ML-r2SCAN+rVV10 gives In5Sn3 (I4/mcm, tetragonal) an elastic constant (C11) of 54 GPa.
ML-r2SCAN+rVV10 predicts that La6NTe2O3 (C2/m, monoclinic) has an elastic constant (C11) of 139 GPa.
ML-r2SCAN predicts that TiWAs4 (Cm, monoclinic) has an elastic constant (C11) of 280 GPa.
ML-r2SCAN gives La(OH)2I (P21/m, monoclinic) an elastic constant (C11) of 62 GPa.
ML-r2SCAN predicts that Hf2NiGa2 (Immm) has an elastic constant (C11) of 240 GPa.
ML-r2SCAN+rVV10 and r2SCAN predicts that Fr2AlCrSbS3 (P21, monoclinic) has an elastic constant (C11) of 48 GPa.
ML-r2SCAN predicts that Hf2In6Sb3Rh (P4/mmm) has an elastic constant (C11) of 113 GPa.
ML-r2SCAN gives Sm4Cd3 (I4/mmm, tetragonal) an elastic constant (C11) of 75 GPa.